ZrAgC₅O₅·2H₂O [Pbcm] / ML-r²SCAN+rVV10 / hole mass 3.8 m_e